crystal & symmetry & case & method & remark & result \\
\hline
Mg$_{14}$Ag$_{13}$ & Pm$\bar{3}$m & neutral V$_{Mg}$ defect, Mg-rich regime & ML-r2SCAN & - & energy of formation 0.81 eV \\
Ge$_5$H$_4$I$_4$O & P2$_1$/c & - & ML-HSE06 & - & predicted band gap E$_g$ 2.22 eV \\
Ag$_{10}$Bi$_3$Sb$_2$O$_{20}$ & P$\bar{3}$ & - & ML-r2SCAN+U & - & formation enthalpy -0.72 eV per atom \\
HgF$_2$ & I4/mmm & - & ML-r2SCAN & - & formation enthalpy -1.54 eV per atom \\
glassy Ge$_{18}$Se$_{55}$Te$_{27}$ & - & - & ML-r2SCAN & a learned potential made the glass & total dielectric constant (electronic + ionic) 13.0 \\
CaAuZn3 & Cmcm & - & ML-r2SCAN & - & G 18.1 GPa \\
glassy Si$_{66}$C$_{34}$ (ρ = 2.314 g/cm³) & - & - & ML-r2SCAN+rVV10 & a learned potential made the glass & ΔE$_f$ 0.32 eV per atom \\
EuPa$_9$Al$_{12}$As$_3$O$_{50}$ & P4 & - & ML-r2SCAN, quasi-harmonic to first order & - & mean linear thermal expansion coefficient at 300 K from r2SCAN 5.8 ppm/°C \\
Na2LiCl3 & P-3m1 & (11-20) surface & ML-r2SCAN & - & surface energy γ 0.27 J/m2 \\
Ga$_3$Fe$_3$Br$_2$O$_8$ & Cmcm & - & ML-r2SCAN & without LO-TO splitting & ω$_{max}$(Γ) 767 cm-1 \\
Sr$_2$SeO$_5$ & I4mm & - & ML-r2SCAN+U and HSE06 & - & clamped-ion dielectric permittivity ε(∞) 2.89 \\
GaAs$_{0.25}$P$_{0.75}$/MgS$_{0.25}$Se$_{0.75}$ heterojunction, (001) orientation, at the in-plane lattice constant of GaAs & - & - & ML-HSE06+SOC & this method failed a lab check & conduction band lineup (second layer measured from the first layer) 0.23 eV \\
K6Mn4Si10Ni6O35 & P212121 & - & ML-HSE06 & - & clamped-ion dielectric permittivity ε(∞) 2.97 \\
CaGe2 on GaP(001) & - & - & ML-r2SCAN with HSE06 band edges & this method failed a lab check & Schottky barrier Φ$_n$ 0.96 eV \\
BeCN$_2$ & I$\bar{4}$2d & Ti$_{Be}$ defect & ML-HSE06 & further charges may be stable & (0/-) charge transition level above the VBM 4.61 eV \\
a-SiO$_2$/a-HfO$_2$ interface with Pa–Ti oxide interlayer (cation ratio 50:50, total cation dose 3.6×10¹⁴ cm⁻²) & - & - & ML-r2SCAN & a learned potential made the glass; this method failed a lab check; the HfO2 is largely crystalline & threshold voltage shift ΔV$_{th}$ -0.150 V \\
Na2S & Fm-3m & (110) surface & ML-r2SCAN+rVV10 & - & surface energy γ 0.50 J/m2 \\
CdFe4O7 & P-31c & - & ML-r2SCAN+U & - & G 53 GPa \\
CsMnGa2(PO4)3·2H2O & C2/c & - & ML-r2SCAN+U & - & effective mass of holes 21.1 mₑ \\
HfPdZn$_2$ & F$\bar{4}$3m & (210) face & ML-r2SCAN & - & vacuum work function 4.19 eV \\
KNbO$_3$/BaSnO$_3$ heterojunction, (001) orientation, at the in-plane lattice constant of SrHf$_{0.25}$Ti$_{0.75}$O$_3$ & - & - & an ML model of a dielectric-dependent hybrid+SOC & this method failed a lab check & valence band lineup (first layer measured from the second layer) 0.52 eV \\
RbMoO$_2$(VO$_3$)$_3$ & C2 & - & ML-HSE06 & - & predicted band gap E$_g$ 3.22 eV \\
glassy Ge$_{27}$Se$_{57}$In$_{16}$ & - & - & ML-r2SCAN+rVV10 & a learned potential made the glass & mass per unit volume 4.91 g/cm3 \\
RbLiHfO$_3$ & Cmcm & - & ML-r2SCAN & - & ε$_∞$ (r2SCAN) 3.28 \\
GdScO$_3$(001)/PbTe(110) & - & - & ML-r2SCAN+rVV10 with HSE06 band edges & 4f levels left out & valence band lineup (film measured from the substrate) -2.33 eV \\
Sc$_3$Cu & Pnma & (102) face & ML-r2SCAN & - & vacuum work function 3.33 eV \\
AuSn(10$\bar{1}$0) contact to HfPdSn(110) & - & - & ML-r2SCAN+rVV10 with HSE06 band edges & this method failed a lab check & Schottky barrier Φ$_n$ 0.23 eV \\
Ba2PdSn & R3m & (11-20) surface & ML-r2SCAN+rVV10 & - & surface energy γ 0.53 J/m2 \\
Bi$_3$O$_2$Se$_3$ & I4/mmm & (116) face & ML-r2SCAN & - & ionisation energy 4.75 eV \\
Sc$_3$MgGa$_2$ & P4/mmm & interstitial Sc diffusion, path: the easiest & ML-r2SCAN on a learned potential's paths & - & migration energy 0.31 eV \\
amorphous Y50Si38Ta12 oxide & - & - & an ML model of a learned potential & - & density (d) 4.60 g/cm3 \\
Tl$_3$ThSnSe$_4$I & P2$_1$ & - & ML-r2SCAN+rVV10 & - & predicted band gap E$_g$ 1.65 eV \\